Q: What does ML-hybrid DFT (HSE06) give for potassium sodium copper telluride (KNa$_2$Cu$_5$Te$_4$) in Cmc2$_1$?
A: The estimated E$_g$ is 1.31 eV.

Q: What does ML-hybrid DFT (HSE06) give for Cs1 O8 Se2 Y1 in P$\bar{3}$?
A: The estimated E$_g$ is 6.36 eV.

Q: What does ML-hybrid DFT (HSE06) give for intermetallic CuTiBi in F$\bar{4}$3m?
A: The estimated E$_g$ is 0.21 eV.

Q: What does ML-hybrid DFT (HSE06) give for lead selenide (PbSe$_2$) in Pbcn?
A: The estimated E$_g$ is 0.65 eV.

Q: What does ML-hybrid DFT (HSE06) give for Al1 C4 O18 Tl4 Y3 in I4mm?
A: The estimated E$_g$ is 3.96 eV.

Task: estimate the ML-hybrid DFT (HSE06) result for B1 Cu2 S3 in Cc.
Answer: estimated E$_g$ 0.00 eV

Task: estimate the ML-hybrid DFT (HSE06) result for Cu1 S1 Sb1 in Pmn2$_1$.
Answer: estimated E$_g$ 0.00 eV

Task: estimate the ML-hybrid DFT (HSE06) result for Cu3 F5 O1 in P1.
Answer: estimated E$_g$ 1.53 eV

Q: What does ML-hybrid DFT (HSE06) give for Cd1 K3 Sb1 Sn1 Te5 in P2$_1$/c?
A: The estimated E$_g$ is 1.44 eV.

Q: What does ML-hybrid DFT (HSE06) give for ZrAl4Zn2SiN8 in Cm?
A: The estimated E$_g$ is 4.31 eV.

Task: estimate the ML-hybrid DFT (HSE06) result for cadmium nickel manganese oxide (Cd$_3$Ni$_2$Mn$_3$O$_8$) in C222.
Answer: estimated E$_g$ 1.22 eV

Q: What does ML-hybrid DFT (HSE06) give for cesium magnesium aluminum hydride (CsMgAlH$_6$) in Imma?
A: The estimated E$_g$ is 3.87 eV.